Estimates, from a fitted model

# ML-estimated linear thermal expansion coefficient [10⁻⁶/K]; ML-estimated formation enthalpy [eV/atom]; ML-estimated Debye temperature Θ_D [kelvin]
Sr2NiN2 is 17.1 -0.70 329
NaK2PdCl7 is 38.5 -1.49 193
Rb6Ga2P6O21 is 22.4 -2.56 326
MgC4N6 is 15.6 0.04 351
Cd4Ge2H2O9 is 7.6 -1.55 302
RbTa3(TiO6)2 is 5.1 -3.09 411
Y2Ag3BP4H2O17 is 12.3 -2.37 387
Sr0.82Ca0.18CO3 is 22.1 -2.54 417
La2K3B3O9 is 16.0 -2.96 349
Tm2CrAlO6 is 8.6 -3.47 540
Lu6Ga2B is 11.3 -0.48 228
Mg3.49Y0.01Sb1.85Bi0.15 is 22.1 -0.47 227
Eu2Si3Mo5O24 is 6.2 -2.55 379
Co15SiGe6 is 13.2 -0.21 405
Ga0.9Sn0.1 is 22.4 -0.05 223
cubic NCoSb (F-43m, No. 216) is 10.0 -0.01 458
GeO is 15.5 -1.41 380
Al0.75Ga0.25 is 21.1 -0.04 361
RbInSnSe4 is 18.8 -0.79 149
P2Ru3 is 9.2 -0.52 393
CsBaF3 is 23.9 -3.64 220
EuBr3 is 23.7 -2.03 149
cubic InSb0.04P0.96 (F-43m, No. 216) is 4.6 -0.34 296
Pr3Cu4Ge4 is 14.4 -0.64 346